Estimates for ideal, clean interfaces

According to ML-r²SCAN+rVV10, a film of calcium(110) [Fm-3m] on strontium pyroborate (100) [P21/c] (remark: this method failed a lab check: work of separation) has a work of separation of 0.75 J/m².

At the ML-r²SCAN+rVV10 level, Fm-3m Rh(111) on I4/mcm Cr5B3(001) shows a work of separation of 6.2 J/m².

According to ML-r²SCAN+rVV10, F-43m Li2AgSb(100) on Fm-3m Li3Sb(100) has a work of separation of 1.73 J/m².

According to ML-r²SCAN+rVV10, a film of scandium monosilicide (010) [Cmcm] on RbTbSe2(10-11) [R-3m] (remark: this method failed a lab check: work of separation) has a work of separation of 0.68 J/m².

At the ML-r²SCAN+rVV10 level, a film of Ti5Al2C3(0001) [R-3m] on CaAgP(10-10) [P-62m] (remark: this method failed a lab check: work of separation) shows a work of separation of 3.26 J/m².

At the ML-r²SCAN+rVV10 level, the titanium aluminide (101)–MoSi-ended trimolybdenum silicide (001) interface (remark: this method has passed no lab check, and failed one on pairs that react) shows a work of separation of 3.8 J/m².

At the ML-r²SCAN+rVV10 level, I41/amd SrCu2O2(100) on Pbam Ca2SnO4(010) shows a work of separation of 1.28 J/m².

At the ML-r²SCAN+rVV10 level, a film of thorium monotelluride (100) [Pm-3m] on copper diselenide (010) [Pnnm] shows a work of separation of 4.6 J/m².

At the ML-r²SCAN+rVV10 level, Fd-3m SrPd2(100) on Fm-3m Al(100) shows a work of separation of 3.19 J/m².

At the ML-r²SCAN+rVV10 level, a film of Ti9Se2(100) [Pbam] on silver(110) [Fm-3m] shows a work of separation of 2.74 J/m².

At the ML-r²SCAN+rVV10 level, Pm-3m MgAg(110) on P63/mmc Be(10-11) shows a work of separation of 2.09 J/m².

According to ML-r²SCAN+rVV10, a film of chromium(111) [Im-3m] on cobalt(10-10) [P63/mmc] has a work of separation of 4.36 J/m².